Estimates for ideal, clean interfaces

* SiO2(111) (α-cristobalite structure)/In(101) interface: ML-estimated r2SCAN+rVV10 (remark: this method failed a lab check: a work of adhesion's change between two substrates) work of separation 0.5 J/m²
* ScNi2(100) with an Ir2P(100) overlayer: ML-estimated r2SCAN+rVV10 work of separation 4.7 J/m²